The following values are all machine-learning estimates of the named functional's results, rather than calculations or measurements. Some random noise has been added.

Density functional theory with ML-estimated r2SCAN puts the interfacial segregation energy for an extra Mn atom between lattice sites at the interface between Y2Au and Si(110) (remark: an idealized interface) at -1.3 eV.
The ML-estimated HSE06 complex binding energy (sum of the two neutral formation energies minus that of the neutral pair) for the first-neighbour pair formed by the F interstitial and the Te-on-As substitution in GaAs is 1.35 eV.
The ML-estimated r2SCAN result for the energy of segregation (dopant at the optimal interface site minus dopant in the semiconductor) of the Au interstitial in the interfacial region of Ca5Ge3/Si(001) (remark: an idealized interface) is -2.7 eV.
Going by ML-estimated r2SCAN, the minimum segregation energy (interface minus semiconductor interior, at the most favourable site) for the Zn_Si substitutional defect at the buried interface of Rh2Ge-covered Si(001) (remark: an idealized interface) should be -2.0 eV.
Note that the ML-estimated HSE06 total binding energy (fully separated minus clustered, neutral charge states throughout) for the dopant-decorated vacancy Sn2ZnV in Ge is about 2.5 eV.
